Estimates, from a fitted model

For each compound: ML-estimated bulk modulus [GPa]; ML-estimated atomic volume [Å³]; ML-estimated thermal conductivity [W/(m K)]
MgGaRh2 | 171 13.98 130
AlHGe2O6 | 72 11.07 5.4
SnTe0.2Se0.8 | 40.1 28.3 0.9
CoGaO2 (space group R-3m) | 194 10.36 20
RbEu(FeP)4 | 62 17.79 3.8
SrLaCu4Bi3As12 | 65 22.4 1.1
Ge0.7In0.3 (space group Fd-3m) | 59 22.4 16
Hf3Fe8Co (space group P63/mmc) | 165 13.64 14
Na4Cd3I2Br8 | 18.0 30.4 0.48
CaCeO3 | 120 14.64 4.5
Ba2Si4Ni5 | 68 18.67 16
Tl2Ru3O9 | 181 12.06 4.3
Zn0.8Pb0.2O | 101 13.32 3.3
Ho2Ce2Te7 | 55 30.8 0.77
MoNi0.7W0.3C2 | 291 9.83 18
Rb2Cu(SiO3)2 | 55 15.66 2.8
PNS | 30.4 17.77 13
Ti0.9Ru0.1B1.97 (space group P6/mmm) | 244 8.58 67
K0.9Rb0.1F | 31.2 19.68 3.1
HgTe0.85Se0.15 | 46.1 32.6 0.79
V2GeO6 | 199 9.91 4.6
Li15.1064Sc1.3136Si4 | 33.0 15.95 1.6
SnBr4O12 | 24.0 15.64 1.8
NiSnO3 | 185 10.93 10